Q: What does ML-r²SCAN+rVV10 give for amorphous As71B29 at 2.449 g/cm³ (remark: a learned potential made the glass; the potential biases the coordination)?
A: The mean coordination number is 4.0.